Machine-learning estimates, not calculations

Sc$_{2}$C (0001) [P$\bar{3}$m1]/NiSi (111) [Pnma] interface / ML-estimated r²SCAN+rVV10 / W$_{sep}$: 3.5 J m⁻²
CoAl (110) [Pm$\bar{3}$m]/PaIr$_{3}$ (110) [Pm$\bar{3}$m] interface / ML-estimated r²SCAN+rVV10 / W$_{sep}$: 5 J m⁻²